Surrogate-model predictions

surrogate r2SCAN+rVV10 predicts that P42/mnm TaO2(101) on P63/mmc Hf3Al3C5(0001) has a work of separation of 2.52 J/m². surrogate r2SCAN+rVV10 gives P-3m1 Sm2O2S(01-11) on P42/mmc PtS(112) a work of separation of 1.04 J/m². surrogate r2SCAN+rVV10 gives P6222 NbGe2(10-10) on P63/mmc Hf(0001) a work of separation of 3.79 J/m². surrogate r2SCAN+rVV10 predicts that I4/mmm Pt2Si(101) on I4/mmm Ba2HfS4(110) (remark: this method failed a lab check: work of separation) has a work of separation of 1.13 J/m². surrogate r2SCAN+rVV10 gives a tetragonal MnGa(001)/cubic K2PtCl6(100) junction (remark: this method failed a lab check: work of separation) a work of separation of 0.72 J/m². surrogate r2SCAN+rVV10 predicts that a cubic LaNi2(111)/rhombohedral CaCO3(0001) junction (remark: this method failed a lab check: work of separation) has a work of separation of 1.13 J/m². surrogate r2SCAN+rVV10 gives a monoclinic Nb2Se3(10-1)/rhombohedral BaGeF6(10-10) junction (remark: this method failed a lab check: work of separation) a work of separation of 0.31 J/m². surrogate r2SCAN+rVV10 gives a cubic PaAs(100)/SiC(110) (F-43m) junction (remark: this method failed a lab check: work of separation) a work of separation of 1.98 J/m². surrogate r2SCAN+rVV10 gives RuAl(110) in contact with TaN(10−10) (tungsten carbide type) (remark: this method has passed no lab check, and failed one on pairs that react) a work of separation of 2.86 J/m². surrogate r2SCAN+rVV10 predicts that an orthorhombic Pd7Se4(110)/rhombohedral B6P(01-12) junction (remark: this method failed a lab check: work of separation) has a work of separation of 3.2 J/m². surrogate r2SCAN+rVV10 predicts that a TaN(10-11) (P-6m2)/orthorhombic BaTiO3(010) junction (remark: this method failed a lab check: work of separation) has a work of separation of 2.9 J/m². surrogate r2SCAN+rVV10 predicts that a tetragonal GeO2(110)/cubic Ge(110) junction has a work of separation of 1.31 J/m². surrogate r2SCAN+rVV10 gives a tetragonal BaNb4O6(100)/orthorhombic ZrSi(010) junction a work of separation of 2.43 J/m². surrogate r2SCAN+rVV10 gives a tetragonal CuAl2(110)/tetragonal PrOBr(001) junction (remark: this method failed a lab check: work of separation) a work of separation of 0.29 J/m². surrogate r2SCAN+rVV10 gives a hexagonal InGaO3(0001)/cubic ZnGa2O4(111) junction a work of separation of 2.12 J/m². surrogate r2SCAN+rVV10 gives a hexagonal Y5Si3(0001)/hexagonal MoS2(0001) junction (remark: this method failed a lab check: work of separation) a work of separation of 1.41 J/m². surrogate r2SCAN+rVV10 gives P-6m2 WC(11-20) on Fd-3m YNi2(110) a work of separation of 4.35 J/m². surrogate r2SCAN+rVV10 gives I41/amd WB(001) on I4/mcm Hf2Si(101) a work of separation of 4.05 J/m². surrogate r2SCAN+rVV10 predicts that Fd-3m LiGa(111) on Pm-3m LuMg(100) has a work of separation of 1.89 J/m². surrogate r2SCAN+rVV10 predicts that a cubic ZrIr3(100)/rhombohedral NaYS2(10-14) junction (remark: this method failed a lab check: work of separation) has a work of separation of 1.95 J/m². surrogate r2SCAN+rVV10 predicts that an orthorhombic PtSi(100)/cubic AuZn(100) junction has a work of separation of 2.76 J/m². surrogate r2SCAN+rVV10 gives a tetragonal Mo2N(101)/orthorhombic RbO(001) junction (remark: this method failed a lab check: work of separation) a work of separation of 0.4 J/m². surrogate r2SCAN+rVV10 gives Al3Sc(111) in contact with SiO2(100) (rutile type) (remark: this method failed a lab check: a work of adhesion's change between two substrates) a work of separation of 0.43 J/m². surrogate r2SCAN+rVV10 predicts that a TaN(11-20) (P-62m)/cubic NbO(100) junction has a work of separation of 5.05 J/m².